Neural-network predictions for materials that may not exist (not simulated directly)

compound	symmetry	functional	result
GePdAu	Cm, monoclinic	ML-DFT (r2SCAN)	states at Fermi level with spin-orbit coupling 0.31 per eV per atom
La4NiOSe6	P63mc, hexagonal	ML-r²SCAN shifted to the HSE06 gap	refractive index at 589 nm (along c) 2.9
Ca2AlZn4Ga3Au	I-4m2, tetragonal	ML-DFT (r2SCAN)	wavelength (dip in reflectance) 604 nm
Mg6RhPt5	Cmmm	ML-DFT (r2SCAN)	absorption of a small sphere in water (400 to 700 nm) 19 μm²/μm³